Machine-learning estimates, not calculations

- Fm-3m Al(100) on P-3m1 Ni2In3(01-11): estimated r2SCAN+rVV10 interface separation energy 1.84 J m⁻²
- Mo3Te4(10-11)/Ru2Si(010) interface: estimated r2SCAN+rVV10 interface separation energy 1.61 J m⁻²
- Co2Si(101)/ZrGe2(021) interface: estimated r2SCAN+rVV10 interface separation energy 3.58 J m⁻²
- I4/mcm W5Si3(100) on Fm-3m RbBr(100): estimated r2SCAN+rVV10 (remark: this method failed a lab check: work of separation) interface separation energy 0.62 J m⁻²
- C2/m BaBiO3(10-1) on F-43m InAs(110): estimated r2SCAN+rVV10 interface separation energy 1.42 J m⁻²
- Cmcm YGe3(010) on P4/mbm Nb3B2(100): estimated r2SCAN+rVV10 interface separation energy 3.74 J m⁻²
- YNi2(111)/Cu3Au(100) interface: estimated r2SCAN+rVV10 interface separation energy 3.45 J m⁻²
- Fm-3m SrTe(100) on Cmcm TlI(001): estimated r2SCAN+rVV10 interface separation energy 0.43 J m⁻²
- Ag2ZnSnS4(001)/ZnAl2O4(100) interface: estimated r2SCAN+rVV10 interface separation energy 0.95 J m⁻²
- Sr2NI(10-11)/SnO2(100) interface: estimated r2SCAN+rVV10 interface separation energy 0.98 J m⁻²
- β-MoTe2(001)/MgAl2C2(10-11) interface: estimated r2SCAN+rVV10 (remark: this method failed a lab check: work of separation) interface separation energy 0.76 J m⁻²
- P63/mmc Ti2GaN(0001) on P42/mmc PtS(101): estimated r2SCAN+rVV10 (remark: this method failed a lab check: work of separation) interface separation energy 4 J m⁻²